BaO (100) (Fm-3m) on a MgAl$_2$O$_4$ (111) (Fd-3m) substrate by ML-r²SCAN+rVV10 with HSE06 band edges → band offset VBM(film) − VBM(substrate) 1.43 eV
P63mc BeO(10-10) on Pca21 Bi2MoO6(110) by ML-r²SCAN+rVV10 with HSE06 band edges → band offset VBM(film) − VBM(substrate) -0.70 eV
P-62m SrAs(10-10) on Fm-3m ZrO2(111), fit 3 by ML-r²SCAN+rVV10 with HSE06 band edges → band offset VBM(film) − VBM(substrate) 3.62 eV
MgO (100) (Fm-3m) on a BaMg$_2$Bi$_2$ (0001) (P-3m1) substrate by ML-r²SCAN+rVV10 with HSE06 band edges → band offset VBM(film) − VBM(substrate) -3.87 eV
InGaP$_2$ (100) (P-4m2) [zincblende (110)] on a TiP$_2$S$_6$ (100) (Fdd2) substrate by ML-r²SCAN+rVV10 with HSE06 band edges → band offset VBM(film) − VBM(substrate) 1.32 eV
ZnIn$_2$Se$_4$ (100) (I-4) on a MgF$_2$ (100) (P4$_2$/mnm) substrate by ML-r²SCAN+rVV10 with HSE06 band edges → band offset VBM(film) − VBM(substrate) 4.92 eV
TlBiS$_2$ (01-12) (R-3m) on a HgS (10-10) (P6$_3$mc) substrate by ML-r²SCAN+rVV10 with HSE06 band edges → band offset VBM(film) − VBM(substrate) 0.52 eV
BaMg$_2$P$_2$ (0001) (P-3m1) on a GeO$_2$ (10-11) (P3$_1$21) substrate by ML-r²SCAN+rVV10 with HSE06 band edges → band offset VBM(film) − VBM(substrate) 3.73 eV
F-43m NdPdBi(100) on P4mm BaTiO3(110), fit 2 by ML-r²SCAN+rVV10 with HSE06 band edges (remark: 4f levels left out) → band offset VBM(film) − VBM(substrate) 3.53 eV
CdBr$_2$ (0001) (P6$_3$mc) [4H polytype] on a NaN$_3$ (01-12) (R-3m) substrate by ML-r²SCAN+rVV10 with HSE06 band edges → band offset VBM(film) − VBM(substrate) -1.90 eV
HfS$_2$ (0001) (P-3m1) on a Ge (100) (Fd-3m) substrate by ML-r²SCAN+rVV10 with HSE06 band edges → band offset VBM(film) − VBM(substrate) -1.44 eV
MgRh$_2$O$_4$ (110) (Fd-3m) on a CaGa$_2$As$_2$ (10-14) (R-3m) substrate by ML-r²SCAN+rVV10 with HSE06 band edges → band offset VBM(film) − VBM(substrate) -2.14 eV
Na$_3$OCl (100) (Pm-3m) on a NdSe$_2$ (100) (P2$_1$/c) substrate by ML-r²SCAN+rVV10 with HSE06 band edges (remark: 4f levels left out) → band offset VBM(film) − VBM(substrate) -2.15 eV
BaO (100) (Fm-3m) on a BaSnO$_3$ (100) (Pm-3m) substrate by ML-r²SCAN+rVV10 with HSE06 band edges → band offset VBM(film) − VBM(substrate) 0.71 eV
Fm-3m LaN(100) on Pa-3 PtP2(100) by ML-r²SCAN+rVV10 with HSE06 band edges → band offset VBM(film) − VBM(substrate) -0.44 eV
Ba$_3$P$_4$ (010) (Fdd2) on an Ag$_2$SO$_4$ (011) (Fddd) substrate by ML-r²SCAN+rVV10 with HSE06 band edges → band offset VBM(film) − VBM(substrate) 2.17 eV